A fitted model's guesses for materials that may not exist (not simulated directly):

With ML-G0W0 with spin-orbit coupling, we obtain for Cd2Si2As3P (C2, monoclinic) a predicted band-gap energy of 1.70 eV. With ML-r²SCAN with HSE06 band edges, we obtain for Pm_Zn in ZnRh2O4 (Fd-3m, cubic) (in the growth that favours it most) (remark: further charges may be stable) a midgap formation energy of 2.16 eV. Calculations on Ca9Hf4Fe3Ge2O24 (Pmc21, orthorhombic) with ML-r²SCAN+U yield an average electron effective mass of 0.73 mₑ. With ML-DFT-r2SCAN, we obtain for Cs5(PO4)S (R32, rhombohedral) (remark: without LO-TO splitting) an ω_max(Γ) of 953 cm-1.